Approximate values from a learned model for possibly hypothetical materials (not simulated directly).

ML-r2SCAN+rVV10 gives Cu(001) on ZrO2(110) (polar orthorhombic hafnia structure) (remark: this method failed a lab check) a separation work of 1.4 J m-2.

ML-r2SCAN+rVV10 gives CuAu(101) on PbWO4(101) (scheelite structure) (remark: this method failed a lab check) a separation work of 0.6 J m-2.

ML-r2SCAN+rVV10 predicts that Pd(001) on TeO2(100) (paratellurite structure) (remark: this method failed a lab check) has a separation work of 0.9 J m-2.

ML-r2SCAN+rVV10 gives the Al(111)–C49-structured TiSi2(111) interface (remark: this method failed a lab check) a separation work of 1.9 J m-2.

ML-r2SCAN+rVV10 gives the Ir(111)–KBr(001) interface (remark: this method failed a lab check) a separation work of 0.5 J m-2.

ML-r2SCAN+rVV10 gives the Pd(111)–NiGe(111) interface (remark: this method failed a lab check) a separation work of 3.3 J m-2.

ML-r2SCAN+rVV10 predicts that the Sr(001)–Pd2Si(0001) interface (remark: this method failed a lab check) has a separation work of 2.1 J m-2.

ML-r2SCAN+rVV10 gives the Rh(001)–B-ended HfB2(0001) interface (remark: this method failed a lab check) a separation work of 5.7 J m-2.

ML-r2SCAN+rVV10 predicts that the Re(0001)–baddeleyite-structured HfO2(−111) interface (remark: this method failed a lab check) has a separation work of 1.6 J m-2.

ML-r2SCAN+rVV10 gives the Ir(111)–Ti2N(101) interface (remark: this method failed a lab check) a separation work of 4.3 J m-2.

ML-r2SCAN+rVV10 predicts that the Pb(001)–PdSi(011) interface (remark: this method failed a lab check) has a separation work of 1.3 J m-2.

ML-r2SCAN+rVV10 gives the In(101)–SrMoO4(001) interface (remark: this method failed a lab check) a separation work of 0.4 J m-2.